Estimates, from a fitted model

Table. ML-estimated band gap [electron volts].
BiI0.1Br0.9O = 2.3
KWO4 = 3.8
CsAg5S3 (space group No. 136) = 1.2
Mn0.13Cd0.87Te = 1.7
RbYHgSe3 = 2.4
Tb0.4Eu1.6Pt2O7 = 1.4
Rb2PbBr3Cl2.88O0.12 = 2.2
As4Cl2O5 = 4.0
Cu3Se2H2O10 = 3.0
Sn0.3Si0.7Se2 = 2.0
Cu0.4Cd0.6Cr2S4 = 1.3
Lu0.59Nd0.41VO4 = 3.6
LaPrS3 = 2.2
rubidium hexachlorohafnate (Rb2HfCl6) = 5.3
TeCl3.6F0.4 = 3.4
ZnPd0.1Ga1.8Si0.1O4 = 3.9
GaSb0.7As0.3 = 0.68
LiYS2 = 3.6
SrZn2Cl2O2 = 4.5
K0.8Na0.2InBr4 = 3.8
ZnIn0.2Ga1.8Te4 = 1.6
LaMg3ScS6 = 2.7
Gd2CdSe4 = 1.9
Cs2ZnSe2 = 3.5